Rough figures, taken from calculations and perturbed at random

compound & space group & system & theory & remark & result \\
\hline
fcc Ni & - & F atom at an interstitial site & approximate r2SCAN & - & migration energy (in all three dimensions) 0.99 eV \\
HfZrO4 & Pc & interstitially diffusing In with charge +1, ordered ferroelectric & approximate r2SCAN & - & energy barrier for diffusion (excluding formation) (along [1 0 0]) 1.52 eV \\
bcc W & - & Ag_W + V_W complex & approximate r2SCAN & - & diffusion barrier (in all three dimensions) 1.83 eV \\
Ge & Fd-3m & interstitial tungsten diffusion, diamond-cubic, charge +1, unpaired electrons: 1 & approximate r2SCAN & The search reached its limit of time before it had tried every likely hop, so a lower path is likelier than usual; If the spin changes on the way, to 3 unpaired electrons, the barrier in r2SCAN in the smaller cell could be as low as 0.66 eV & long-range migration barrier (in all three dimensions) 1.28 eV \\
ZrSiO4 & I41/amd & S migration by the vacancy mechanism, zircon-type, on O's site, paired with a vacancy of O, charge +2 & approximate r2SCAN & - & activation energy for migration (in all three dimensions) 2.67 eV \\
CdTe & F-43m & Au migration by the interstitial mechanism, zinc-blende, charge +1 & approximate r2SCAN & - & energy barrier for diffusion (excluding formation) (in all three dimensions) 0.77 eV \\
Sc2O3 & - & diffusing F interstitials carrying total charge -1, bixbyite & approximate HSE06 & - & migration energy (in all three dimensions) 2.28 eV \\
Si2N2O & Cmc21 & As on interstitial sites with charge +1, orthorhombic & approximate HSE06 & At the highest saddle the closed shell isn't the lowest electronic state; If the spin changes on the way, to 2 unpaired electrons, the barrier in r2SCAN could be as low as 0.53 eV; If the spin changes on the way, to 2 unpaired electrons, the barrier in HSE06 could be as low as 0.58 eV & rate-limiting migration barrier (along [0 0 1]) 1.29 eV \\
GaN & - & Ga-site Sc with an adjacent Ga vacancy carrying total charge -3, wurtzite & approximate r2SCAN & - & migration enthalpy (within the (0 0 1) plane) 2.52 eV \\
InGaAs2 & P-4m2 & interstitial N diffusion, ordered zinc-blende, charge 0, unpaired electrons: 1 & approximate HSE06 & In r2SCAN, at the highest saddle, a mostly filled level lies 0.45 eV above the host's conduction edge, so with that method's gap the defect may not hold this charge there & migration barrier (within the (0 0 1) plane) 1.02 eV \\
rhombohedral YOF & - & +4 state of interstitially diffusing C & approximate r2SCAN & In r2SCAN a form with the displaced host atom further from the guest, or the host further rearranged, lies up to 0.2 eV below the lowest compact form; In r2SCAN the search met a form with two or more host atoms on other elements' sites, 1.8 eV under the path's top & rate-limiting migration barrier (within the (0 0 1) plane) 1.61 eV \\